Machine-learning estimates for real and hypothetical materials

crystal; symmetry; method; estimated electronic band gap [eV]
Ca3AuC3; Pmma, #51; ML-DFT-HSE06; 0.00
Gd3RuO7; Cmcm, #63; ML-DFT-HSE06; 2.22
SrSbSe2F; P4/nmm, #129; ML-GW (G0W0@HSE06); 0.57
Mo4Co5Bi5; I-4; ML-DFT-HSE06; 1.02
Ba2MnTiO6; Fm-3m, #225; ML-DFT-HSE06; 2.57
ZrNbSe4; C2/m, #12; ML-DFT-HSE06; 0.00
Se12H28Br12O2; P-1, #2; ML-DFT-HSE06; 2.76
LiMg2AlF8; P-421m, #113; ML-DFT-HSE06; 9.78